La₆SiP₂Te₃ (C2/m) was studied in ML-r2SCAN+rVV10, where its predicted band gap equals 0.00 eV.
NdAuO₂Se (I4mm) was studied in ML-DFT (r2SCAN), where its hole mass equals 0.78 m_e.
Within ML-DFT (r2SCAN), Ru₂HfGe (Cmcm) is found to have a predicted band gap of 0.00 eV.
PrRhZn (R-3) was studied in ML-DFT (r2SCAN), where its shear modulus equals 24.7 GPa.